Machine-learning estimates, not calculations

| Crystal | Case | Functional | Remark | (-1/-2) level measured from the valence band maximum [eV] |
|---|---|---|---|---|
| ferroelectric orthorhombic HfO2 | single Ag atom replacing Hf and a vacancy left by a missing Hf atom on neighbouring sites | ML-HSE06 | shallow levels aren't counted | 1.69 |